ML-r2SCAN+rVV10 and HSE06 predicts that RbGdZnCd2Te5 in P-1 has an electronic permittivity of 6.67.

ML-r²SCAN gives the ditantalum silicide/CdZnTe2(110) interface an interface energy of 1.51 J/m².